Compound & Space group & System & Method & Defect formation energy [eV] \\
\hline
monoclinic BiLiBr$_4$ & C2/m, monoclinic & neutral Bi monovacancy, bismuth-rich environment & ML-r2SCAN & 4.6 \\
monoclinic ordered Al$_{0.6}$Ga$_{0.4}$P & C2/m, monoclinic & neutral Al monovacancy, aluminum-rich environment & ML-r2SCAN & 4.4 \\
rhombohedral In$_3$BiNa$_4$S$_8$ & R$\bar{3}$m, rhombohedral & neutral S monovacancy, sulfur-rich environment & ML-r2SCAN & 2.7 \\
cubic Hf$_2$La$_2$O$_7$ & Fd$\bar{3}$m, cubic & neutral La monovacancy, lanthanum-rich environment & ML-r2SCAN & 13.6 \\
hexagonal Pd$_2$W & P6$_3$/mmc, hexagonal & neutral W monovacancy, tungsten-rich environment & ML-r2SCAN & 1.6 \\
monoclinic Y$_7$O$_5$F$_{11}$ & C2, monoclinic & neutral O monovacancy, oxygen-rich environment & ML-r2SCAN & 6.8 \\
orthorhombic Ti$_2$Zn$_2$CaO$_7$ & Imm2, orthorhombic & neutral Ca monovacancy, calcium-rich environment & ML-r2SCAN & 9.3 \\
monoclinic PbTeS$_3$ & P2$_1$/c, monoclinic & neutral S monovacancy, sulfur-rich environment & ML-r²SCAN+rVV10 & 0.6 \\
K4LaTb3Te8 & R-3m & neutral La vacancy, La-rich & ML-r²SCAN+rVV10 & 7.6 \\
rhombohedral Ge$_2$Hf$_7$O$_{16}$ & R$\bar{3}$, rhombohedral & neutral Hf monovacancy, hafnium-rich environment & ML-r2SCAN & 9.4 \\
GaCr3S6 & P3m1 & neutral S vacancy, S-rich & ML-r2SCAN & 2.7 \\
Ir2NiRh3 & P-3m1 & neutral Ni vacancy, Ni-rich & ML-r2SCAN & 1.6 \\
monoclinic Bi$_3$Cu$_8$AsSe$_2$ & C2, monoclinic & neutral Se monovacancy, selenium-rich environment & ML-r²SCAN+rVV10 & 2.1 \\
trigonal Mg$_2$Li$_4$GeTe$_2$ & P$\bar{3}$m1, trigonal & neutral Te monovacancy, tellurium-rich environment & ML-r2SCAN & 4.2 \\
rhombohedral AlGaSeS & R3m, rhombohedral & neutral S monovacancy, sulfur-rich environment & ML-r²SCAN+D4 & 3.8 \\
tetragonal Ni$_2$CaO$_4$ & I4$_1$/amd, tetragonal & neutral Ni monovacancy, nickel-rich environment & ML-r²SCAN+U & 4.2 \\